ML estimates for known or invented materials (not simulated directly).

[ML-hybrid DFT (HSE06)] Gd4Al4O11F2 (space group Cc): electronic permittivity = 3.6
[ML-DFT (r2SCAN)] SrPbW2O8 (space group I-4): electronic permittivity = 4.0
[ML-DFT (r2SCAN)] Pb2MoO5 (space group C2/m): electronic permittivity by r2SCAN = 4.3
[ML-r2SCAN+U and HSE06] CsLuMnO3 (space group Cmcm): electronic permittivity = 3.5
[ML-DFT (r2SCAN)] Bi3BS6 (space group Cmc21): electronic permittivity by r2SCAN = 11
[ML-hybrid DFT (HSE06)] SrCrTiO6 (space group P-1): electronic permittivity = 4.0
[ML-hybrid DFT (HSE06)] Na3TaSCl12 (space group Pmmn): electronic permittivity = 2.9
[ML-HSE06, on the structure from r2SCAN] LuIn3O6 (space group R-3): electronic permittivity in HSE06 = 3.9
[ML-hybrid DFT (HSE06)] Sr2Ca23Zn2Sn5O37 (space group I-42d): electronic permittivity = 3.4
[ML-hybrid DFT (HSE06)] BaZn3S4 (space group P3121): electronic permittivity = 5.2
[ML-r2SCAN and r2SCAN+rVV10] Ge2Te4SeS6N6 (space group R3m): electronic permittivity = 7.9
[ML-r2SCANh] RaAu2O4 (space group I41/a): electronic permittivity = 5.4
[ML-DFT (r2SCAN)] cubic ZrW2O8 (space group P213): electronic permittivity = 3.5
[ML-hybrid DFT (HSE06)] Cu2Ti3Ta2O12 (space group P21/c): electronic permittivity = 4.8
[ML-DFT (r2SCAN)] Na4SiO4 (space group P42/n): electronic permittivity by r2SCAN = 2.4
[ML-DFT (r2SCAN)] NaCuGe2Cl6 (space group P-3m1): electronic permittivity by r2SCAN = 3.7
[ML-DFT (r2SCAN)] ZnMn2O8 (space group P-3): electronic permittivity by r2SCAN = 4.4
[ML-r2SCAN and r2SCAN+rVV10] Na3FeSe3 (space group P21/c): electronic permittivity = 5.1
[ML-HSEsol] C24H35I2NO5 (space group P1): electronic permittivity = 2.6
[ML-hybrid DFT (HSE06)] Sr2La2MnMo2O12 (space group Immm): electronic permittivity = 5.0
[ML-DFT (r2SCAN)] Sr3Cr2FeBi3O15 (space group C2/c): electronic permittivity = 4.8
[ML-r2SCANh] Ca5ZnTe6 (space group C2/m): electronic permittivity = 6.5
[ML-HSE06, on the structure from r2SCANh] BaSn6O13 (space group P-1): electronic permittivity in HSE06 = 3.6
[ML-DFT (r2SCAN)] RbKPbO3 (space group C2/c): electronic permittivity by r2SCAN = 3.4